A fitted model's guesses for possibly hypothetical materials:

When amorphous Hf48Ni26Ta15Si11 oxide is calculated with ML-r2SCAN with HSE06's shift (remark: a learned potential made the glass; this method failed a lab check), the estimated Tauc gap energy ET is 4.9 eV.